Approximate values: calculated results with some random noise added.

Our approximate r2SCAN+rVV10 with HSE06 band edges estimate of the electron barrier for P63/mmc Zr(0001) on Fm-3m Li2O(111) (remark: this method failed a lab check: a barrier's change between two metals on one substrate) is 1.92 eV.
The value we adopt for the approximate r2SCAN+rVV10 with HSE06 band edges electron barrier of a cubic YH₂(110)/anti-Ruddlesden–Popper Ca₄Bi₂O(001) Schottky contact (remark: this method failed a lab check: a barrier's change between two metals on one substrate) is 0.7 eV.
In approximate r2SCAN+rVV10 with HSE06 band edges, the electron barrier associated with P63/mmc Ti3Al(10-10) on P63mc BeO(11-20) (remark: this method failed a lab check: a barrier's change between two metals on one substrate) is about 4.71 eV.
[approximate r2SCAN+rVV10 with HSE06 band edges] The electron barrier for the ML GaS/Ti₂CCl₂ interface (remark: this method failed a lab check: a barrier's change between two contacts, against spectra) is about 0.94 eV.
Note that the approximate r2SCAN with HSE06 band edges electron barrier for Ni₄B₃ deposited on 4H-SiC(0001̄) (remark: this method failed its lab check) is about 0.58 eV.
The electron barrier that approximate r2SCAN+rVV10 with HSE06 band edges assigns to a tetragonal ZrSiSe(001)/tetragonal La₂O₂Te(102) Schottky contact (remark: this method failed a lab check: a barrier's change between two metals on one substrate) is 2.63 eV.
In approximate r2SCAN with HSE06 band edges, the electron barrier associated with NbRh3 on diamond(001) (remark: this method failed its lab check) is 4.28 eV.
For a system consisting of HfRu deposited on AlN(0001̄) (remark: this method failed its lab check), the approximate r2SCAN with HSE06 band edges electron barrier is 2.27 eV.
Our approximate r2SCAN+rVV10 with HSE06 band edges estimate of the electron barrier for Fm-3m Au(100) on P42/mnm CoF2(110) (remark: this method failed a lab check: a barrier's change between two metals on one substrate) is 2.70 eV.
For the electron barrier of Zr₂Si deposited on Si(110), with Er segregation (remark: this method failed its lab check; 4f levels left out), approximate r2SCAN with HSE06 band edges yields about 0.28 eV.
Entry for a-Sr₀.₈Ga₀.₂O₁.₁ on a 4H-SiC substrate (remark: a learned potential made the glass; this method failed a lab check: barrier for electrons): approximate r2SCAN with hybrid band edges electron barrier = about -0.2 eV.
Within approximate r2SCAN+rVV10 with HSE06 band edges, the electron barrier for P63/mcm Hf5Ge3(10-10) on F-43m GaAs(110) (remark: this method failed a lab check: a barrier's change between two metals on one substrate) comes to about 0.34 eV.
Within the approximate r2SCAN+rVV10 with HSE06 band edges approximation, the electron barrier for a trigonal Ti₂O(0001)/rhombohedral RbPrSe₂(0001) Schottky contact (remark: this method failed a lab check: a barrier's change between two metals on one substrate; 4f levels left out) takes the value about 2.47 eV.
The electron barrier that approximate r2SCAN with HSE06 band edges assigns to Pt₃Sn deposited on AlGaAs₂(110) (remark: this method failed its lab check) is 1.08 eV.
Turning to the CuZn(110)–Sr-terminated SrSnO₃(010) interface, the approximate r2SCAN+rVV10 with HSE06 band edges electron barrier amounts to 0.66 eV.
The approximate r2SCAN with HSE06 band edges value of the electron barrier for NbRh on BP(001) (remark: this method failed its lab check) is 1.41 eV.
Applied to Ti₂Pd₃ deposited on 3C-SiC(110) (remark: this method failed its lab check), approximate r2SCAN with HSE06 band edges gives the electron barrier as about 0.2 eV.
